Estimated by a model fitted to DFT

Task: estimate the surrogate HSE06 result for a Mn_Hf-Si_Hf pair in ferroelectric orthorhombic HfO2 (remark: shallow levels aren't counted).
Answer: (3-/4-) charge transition level above the VBM 5.47 eV

Q: What does estimated HSE06 give for a Ru_Si-Te_Si pair in 4H-SiC (remark: shallow levels aren't counted)?
A: The (0/-) charge transition level above the VBM is 2.76 eV.

Q: What does ML-predicted HSE06 give for a Be_Cd-I_Te pair in CdTe?
A: The association energy (neutral pair from neutral constituents, positive means attraction) is 0.01 eV.

Task: estimate the estimated HSE06 result for a Ti_Ge-V_Ge pair in Ge.
Answer: association energy ((Ti_Ge–V_Ge)^- from Ti_Ge^0 + V_Ge^-, positive means attraction) 0.92 eV

Q: What does ML-HSE06 give for a Na_i-Ni_i pair in Si?
A: The association energy (neutral pair from neutral constituents, positive means attraction) is 0.06 eV.

Q: What does ML-predicted HSE06 give for a F_O-Sc_Zn pair in monoclinic InGaZnO4 (space group P2/m, #10) (long-range-ordered alloy)?
A: The association energy ((F_O–Sc_Zn)^2+ from F_O^+ + Sc_Zn^+, positive means attraction) is -0.34 eV.

Task: estimate the ML-predicted HSE06 result for a Ta_Ga-Cu_i pair in beta-Ga2O3 (space group C2/m, #12).
Answer: association energy ((Ta_Ga–Cu_i)^3+ from Ta_Ga^2+ + Cu_i^+, positive means attraction) -0.51 eV

Task: estimate the ML-predicted HSE06 result for an Ag_Ca-C_F pair in alpha-CaF2.
Answer: association energy ((Ag_Ca–C_F)^4+ from Ag_Ca^- + C_F^5+, positive means attraction) 3.47 eV

Q: What does ML-estimated HSE06 give for a Si_Ga-C_i pair in GaN?
A: The association energy (neutral pair from neutral constituents, positive means attraction) is 1.28 eV.

Q: What does surrogate HSE06 give for a Cd_C-Si_C pair in diamond (C) (remark: shallow levels aren't counted)?
A: The (-/2-) charge transition level above the VBM is 4.32 eV.

Task: estimate the ML-estimated HSE06 result for a Cd_Hf-Cd_Zr pair in monoclinic HfZrO4 (space group Pc, #7) (long-range-ordered alloy).
Answer: association energy ((Cd_Hf–Cd_Zr)^3- from Cd_Hf^2- + Cd_Zr^-, positive means attraction) 0.07 eV

Task: estimate the surrogate r2SCAN result for interstitial Ta diffusion in orthorhombic YF3 (3+ charge state).
Answer: migration barrier 1.92 eV

Q: What does surrogate HSE06 give for a C_O-F_i pair in MgO (remark: shallow levels aren't counted)?
A: The (3+/+) charge transition level above the VBM is 2.05 eV.

Task: estimate the estimated r2SCAN result for interstitial W diffusion in tetragonal ZrO2 (3+ charge state).
Answer: migration barrier 2.02 eV

Q: What does ML-predicted HSE06 give for a Ga_Ti-Y_Ti pair in anatase TiO2 (space group I41/amd, #141)?
A: The association energy (neutral pair from neutral constituents, positive means attraction) is 0.71 eV.

Q: What does surrogate HSE06 give for a Ga_Si-Li_i pair in zircon-type ZrSiO4 (remark: shallow levels aren't counted)?
A: The (+/0) charge transition level above the VBM is 0.36 eV.

Q: What does ML-predicted HSE06 give for interstitial Mn diffusion in rutile SnO2 (neutral charge state)?
A: The migration barrier is 0.35 eV.

Task: estimate the ML-estimated r2SCAN result for Lu migration by the vacancy mechanism in NiSi (space group Pnma) (orthorhombic, on Si's site, paired with a vacancy of Si).
Answer: migration barrier 2.14 eV

Q: What does surrogate HSE06 give for a V_Ga-V_In pair in CuAu-I ordered InGaAs2 (long-range-ordered alloy)?
A: The association energy ((V_Ga–V_In)^- from V_Ga^- + V_In^0, positive means attraction) is 1.14 eV.

Q: What does estimated HSE06 give for a Cd_Si-Cu_i pair in α-quartz SiO2?
A: The association energy (neutral pair from neutral constituents, positive means attraction) is 7.28 eV.

Q: What does ML-HSE06 give for a Li_Ge-Si_O pair in hexagonal GeO2?
A: The association energy (neutral pair from neutral constituents, positive means attraction) is 7.17 eV.

Task: estimate the surrogate HSE06 result for Y migration by the interstitial mechanism in LaAlO3 (space group R-3c) (rhombohedral, charge +3).
Answer: migration barrier 1.84 eV

Q: What does ML-HSE06 give for a Se_O-Y_Al pair in θ-Al2O3 (space group C2/m, #12) (remark: shallow levels aren't counted)?
A: The (+/0) charge transition level above the VBM is 1.68 eV.

Task: estimate the estimated r2SCAN result for Zn migration by the vacancy mechanism in TiC (space group Fm-3m) (rock-salt, on Ti's site, paired with a vacancy of Ti).
Answer: migration barrier 4.24 eV

Task: estimate the ML-estimated HSE06 result for a Mo_In-Sb_In pair in InP.
Answer: association energy ((Mo_In–Sb_In)^3+ from Mo_In^+ + Sb_In^2+, positive means attraction) -0.37 eV

Q: What does surrogate HSE06 give for an As_O-Si_Be pair in wurtzite BeO (space group P63mc, #186) (remark: shallow levels aren't counted)?
A: The (3+/2+) charge transition level above the VBM is 1.02 eV.

Task: estimate the surrogate HSE06 result for a Se_N-Sn_B pair in hexagonal BN (remark: shallow levels aren't counted).
Answer: (+/0) charge transition level below the CBM 3.72 eV

Q: What does ML-predicted HSE06 give for an As_N-N_i pair in AlN (remark: shallow levels aren't counted)?
A: The (-/3-) charge transition level above the VBM is 4.95 eV.

Q: What does surrogate HSE06 give for a Ca_Si-Te_N pair in β-Si3N4?
A: The association energy (Fermi level in the middle of the gap, positive means attraction) is 1.92 eV.

Task: estimate the ML-estimated HSE06 result for a H_i-Ni_i pair in 2H-WSe2 (remark: shallow levels aren't counted).
Answer: (+/0) charge transition level above the VBM 1.08 eV

Task: estimate the ML-estimated HSE06 result for a pair made of Zn substituting for In and an interstitial vanadium atom in bixbyite In2O3 (space group Ia-3, #206).
Answer: association energy ((Zn_In–vanadium_i)^2+ from Zn_In^- + vanadium_i^3+, positive means attraction) 2.03 eV

Q: What does surrogate r2SCAN give for interstitial Y diffusion in orthorhombic Si2N2O (3+ charge state)?
A: The migration barrier is 1.29 eV.